ML estimates

ML-DFT-HSE06 predicts that Ba23HgSi8O40 [P4] has an estimated band gap of 3.97 eV. ML-DD-r²SCANH with spin-orbit coupling gives BaMgZnP2 [Pnma] an estimated band gap of 1.43 eV. ML-DFT-HSE06 predicts that Ba3Sr2TlPt2 [P1] has an estimated band gap of 0.00 eV. ML-GW (G0W0@r²SCAN) gives InGaAlSb3 [Imm2] an estimated band gap of 1.00 eV. ML-DFT-HSE06 predicts that Li4Mg7Al4ZnS16 [I-42m] has an estimated band gap of 4.49 eV. ML-DFT-HSE06 gives Si11AsH24NO4 [C2] an estimated band gap of 4.86 eV. ML-DFT-HSE06 gives Co2MnSe3 [P21/m] an estimated band gap of 0.05 eV. ML-DFT-HSE06 predicts that Ca2PtIrN2 [P4/mmm] has an estimated band gap of 0.00 eV.